{"formula": "GdB6/GaP(110) interface", "xc": "ML-r2SCAN with HSE06 band edges", "remark": "this method failed a lab check; 4f levels left out", "Schottky barrier Φ_n [eV]": 0.96}
{"formula": "Rh2TaZr", "sg": "Amm2", "xc": "ML-r²SCAN", "plasma frequency [eV]": 4.04}
{"formula": "Ga2InScO6", "sg": "P-1", "xc": "ML-r²SCAN", "high-frequency dielectric constant": 3.89}
{"formula": "LiK2AsO4", "sg": "P2_1/m", "xc": "ML-r²SCAN", "conduction-band effective mass [m₀]": 0.52}